Approximate values from a learned model (not simulated directly).

the a-HfO2–GaCu interface was studied in ML-r2SCAN (remark: a learned potential made the glass), where its W_sep (unrelaxed) equals 0.81 J/m2.
the a-ZrO2–largely disordered Tl3Mg interface, with 4.5 O/nm² at the interface was studied in ML-r2SCAN (remark: a learned potential made the glass), where its W_sep (unrelaxed) equals 2.95 J/m2.
the a-ZrO2–crystalline Mo3Ru interface, with 7 O/nm² at the interface was studied in ML-r2SCAN (remark: a learned potential made the glass), where its W_sep (unrelaxed) equals 2.68 J/m2.
Within ML-r2SCAN, the a-HfSiO4–La3Ta interface (remark: a learned potential made the glass) is found to have a W_sep (unrelaxed) of 2.70 J/m2.